The ML-estimated band gap of Sn0.9In0.1S is usually quoted as 1.07 electron volts.
Likewise, Ba3Hf5Se possesses an ML-estimated lattice thermal conductivity κ_L of 2.93 W/(m K).